Estimates, from a fitted model

Columns: ML-estimated heat of formation [eV per atom]; ML-estimated atomic volume [Å³]
Cu3SbTe3 = -0.14 24
FeV3 = -0.14 12.9
Ba3As4 = -1.10 32
OZr2 = -2.00 15.8
K6Zr5Sb17 = -0.56 31
YRu2 = -0.26 17.7
Zn11In2 = -0.03 16.6
CsHoF4 = -3.96 18.5
KH2NO3 = -0.89 13.0
CuTi1.59Co0.41S4 = -1.13 17.6
Nd2Pt2O5 = -2.34 13.6
Cd(SbF6)2 = -2.35 14.2
K2LiNdCl6 = -2.42 27
La2MnO3 = -3.12 15.5
Eu3Zn3Bi8P = -0.50 29
Zr11Mg2 = -0.04 23
Cu3HSe2 [I4_132] = -0.14 15.8
NdClSe = -2.39 25
PtPd3 = -0.03 14.8
YSbO4 = -2.70 12.6
GaBr = -0.72 28
MgAg2Se2O8 = -1.07 13.6
YbGe2 = -0.61 21
LiNdF4 = -4.04 12.5
RbSnCl3 = -1.59 32
Ga5Os2Pd4 = -0.44 14.6
ZnNd2O4 = -3.17 14.4
GdTlSeCl4 = -1.68 29
Zr5N4 = -1.76 13.3
Ta5In3 = -0.05 19.2
Y5ZrGa6 [C2/m] = -0.74 23
Cs2Bi4SO10 = -1.56 18.9